- Al3BaCsSe2Te4 (Pma2): ML-r2SCAN+rVV10 electron effective mass along the c axis 0.64 m0
- O12PbSr3Zr4 (Pnma): ML-DFT (r2SCAN) electron effective mass along the c axis 0.84 m0
- Br2F4Fr2Pb (I4/mmm): ML-r2SCAN+rVV10 electron effective mass along the c axis 0.39 m0
- TmCuB5O10 (Ibam): ML-DFT (r2SCAN) electron effective mass along the c axis 21.0 m0
- AlH5Sr (Pna2_1): ML-DFT (r2SCAN) electron effective mass along the c axis 0.84 m0
- perovskite gadolinium orthogallate: ML-DFT (r2SCAN) electron effective mass along the c axis 0.45 m0
- BiBr18Cr2In3Sn3 (I-4): ML-r2SCAN+rVV10 electron effective mass along the c axis 4.6 m0
- CaCdMg14O16 (R3m): ML-DFT (r2SCAN) electron effective mass along the c axis 0.42 m0